Ru5Hf2N4 [Cmce] by ML-r²SCAN → spin polarization at EF -1 %